Surrogate-model predictions

[surrogate hybrid DFT (HSE06)] baddeleyite (ZrO2), chlorine on the oxygen site next to interstitial nitrogen: pairing energy (> 0 is attractive) for Cl_O[+1] + N_i[+1] -> (Cl_O-N_i)[+2] = 0.09 eV
[ML-DFT (r2SCAN)] rutile SnO2, arsenic interstitial migration, 1- charge state: migration barrier = 1.01 eV